1. Bi2GaInV4O16 (Pmm2, no. 25): ML-HSE06 hybrid DFT optical permittivity ε_opt 4.52
2. P4_2/mnm MgTa2O6(100)/C2/m HgCdO2(11-1) interface: ML-r²SCAN+rVV10 (remark: this method failed a lab check) ideal work of separation 0.96 J/m2
3. W2Cu2YCsO9 (P6_3mc, no. 186), at a temperature of 300 K: ML-r2SCAN meta-GGA lattice thermal conductivity κ_pure of isotopically pure material 0.90 W m-1 K-1
4. Cr3N2 (R-3c): ML-r²SCAN, from the Fermi surface mean plasma frequency 2.06 eV
5. crystalline Rh gate electrode on a-Al2O3: ML-r2SCAN meta-GGA (remark: a learned potential made the glass; this method failed a lab check) eWF 5.10 eV
6. CuY3GeS7 (P6_3, no. 173), N on the S site: ML-DD-RSH-CAM (remark: further charges may be stable) trap level Et − Ev (0/1-) 1.18 eV
7. amorphous SiO2/HfO2 with an oxide layer of 75% Yb and 25% Ba: ML-r2SCAN meta-GGA (remark: a learned potential made the glass; this method failed a lab check; the HfO2 is largely crystalline) ΔVth -0.629 V
8. TiAl(101) on SrO-ended SrTiO3(001) (cubic perovskite structure): ML-r²SCAN+rVV10 with HSE06 band edges electron Schottky barrier 0.04 eV
9. Ir6Sc17TmO36 (P1, no. 1): ML-r2SCAN meta-GGA K0 188 GPa
10. AsSe (P63/mmc): ML-r2SCAN meta-GGA plasma energy 4.20 eV
11. ScSi on InGaAs2(001): ML-r2SCAN meta-GGA interfacial energy σ -0.30 J/m2
12. Ag6MgCa12 (Im-3, no. 204): ML-r2SCAN meta-GGA formation energy per atom -0.17 eV per atom
13. Y2C3O9 (I2_13, no. 199), F on the O site: ML-r²SCAN with HSE06 band edges (remark: further charges may be stable) trap level Et − Ev (0/1-) 4.57 eV
14. InScCaSrTe4 (P2/m, no. 10): ML-r²SCAN+rVV10 lattice contribution to the thermal conductivity at room temperature (directional average, single isotope per element, r2SCAN + BTE) 1.52 W m-1 K-1
15. junction between In0.8125Ga0.1875As0.4375P0.5625 and InP (substrate: In0.375Ga0.625As(001)): ML-HSE06 + SOC (remark: this method failed a lab check) valence-band offset (In0.8125Ga0.1875As0.4375P0.5625 minus InP) 0.24 eV
16. ZnNaPO4 (P2_1/c, no. 14), interstitial H atom, in the growth regime where the defect forms most readily: ML-r²SCAN with HSE06 band edges (remark: further charges may be stable) defect formation energy E^f for a mid-gap Fermi level 1.15 eV
17. glassy 82Ta2O5·18La2O3: ML-r²SCAN+rVV10 (remark: a learned potential made the glass) modulus of elasticity 86 GPa
18. R-3m Sr2NBr(10-14) covered by Cmcm InI(010): ML-r²SCAN+rVV10 with HSE06 band edges valence-band offset (InI minus Sr2NBr) 0.26 eV
19. TiHf2Sr4S10 (P222, no. 16): ML-r²SCAN+rVV10 effective mass of electrons 1.11 mₑ
20. O-terminated diamond(111)–Gd interface: ML-r2SCAN meta-GGA interfacial energy σ -6.64 J/m2
21. amorphous Si55Al40Ti5 oxide: an ML model of a learned potential mass density (ρ) 2.42 g/cm³
22. Cr2Ac2Sr3Te3O15 (Cmmm, no. 65): ML-r²SCAN+U shear modulus 69 GPa
23. Ag2PbSiSe4 (I222, no. 23): ML-HSE06 with spin-orbit coupling estimated band gap 0.61 eV
24. Mo4WCa5Sr10O30 (P-1, no. 2): ML-HSE06 hybrid DFT estimated band gap 3.55 eV